Task: estimate the ML-r2SCAN+rVV10 with HSE06 band edges result for R-3m B(10-11) with a P6₃/mmc TaS₂(0001) overlayer (remark: this method failed a lab check).
Answer: electron barrier 1.39 eV

Q: What does ML-r2SCAN with HSE06 band edges give for the V₃Rh/GaN(10-10) contact (remark: this method failed a lab check)?
A: The electron barrier is 0.72 eV.

Q: What does an ML model of a dielectric-dependent hybrid+SOC give for the junction between β-Al₀.₅In₀.₂₅Ga₁.₂₅O₃ and β-Y₀.₇₅In₀.₂₅GaS₃, coherently strained to (−201)-oriented β-Al₀.₇₅Ga₁.₂₅O₃ (remark: this method failed a lab check)?
A: The hole barrier from the first layer into the second is 0.09 eV.

Task: estimate the ML-r2SCAN+rVV10 with HSE06 band edges result for Cmcm Sr₃Sn₂O₇(001) with a Fd-3m SrPd₂(110) overlayer, fit 2 (remark: this method failed a lab check).
Answer: electron barrier 0.55 eV

Task: estimate the ML-HSE06+SOC result for Al0.1875Ga0.8125P/GaAs0.5P0.5 on InP(001) (remark: this method failed a lab check).
Answer: electron barrier from the first layer into the second 0.11 eV

Task: estimate the ML-r2SCAN+rVV10 result for P2₁2₁2₁ As₂O₅(100) covered by Fm-3m NaCl(100) (remark: this method failed a lab check).
Answer: work of separation 0.42 J/m²

Q: What does ML-DFT (r2SCAN) give for IrNiFeNb (No. 47)?
A: The estimated band gap is 0.00 eV.

Task: estimate the ML-r2SCAN+U and HSE06 result for Sb₉Ir₉Se₁₆ (No. 1).
Answer: static permittivity 20.2

Q: What does ML-HSE06+SOC give for the junction between In₀.₂₅Ga₀.₇₅As₀.₆₈₇₅Sb₀.₃₁₂₅ and In₀.₈₇₅Al₀.₁₂₅P, coherently strained to (001)-oriented GaSb (remark: this method failed a lab check)?
A: The hole barrier from the first layer into the second is 0.63 eV.

Task: estimate the ML-r2SCAN+rVV10 result for PbPO₃ (No. 194).
Answer: estimated band gap 2.74 eV

Q: What does ML-DFT (r2SCAN) give for the (211) surface of V2WCu (Fm-3m)?
A: The work function is 4.13 eV.

Q: What does ML-hybrid DFT (HSE06) give for a ZnCd₂Te₃(110) slab (No. 36) (from the bulk band edges)?
A: The ionization energy is 5.71 eV.

Q: What does ML-r2SCAN+rVV10 give for CuGeBr3 (C2/m)?
A: The mean electron mass is 0.54 m_e.

Q: What does ML-r2SCAN with HSE06's shift give for amorphous Zr76Co24 oxide (remark: a learned potential made the glass; this method failed a lab check)?
A: The estimated Tauc gap is 4.36 eV.

Q: What does ML-r2SCAN with HSE06's shift give for amorphous Se-Ge-Sb (20 at.% Ge and 16 at.% Sb, balance Se) (remark: a learned potential made the glass; this method failed a lab check)?
A: The estimated Tauc gap is 1.64 eV.

Task: estimate the ML-DFT (r2SCAN) result for In₅Zn₂Zr₅ (No. 12).
Answer: plasma frequency 2.45 eV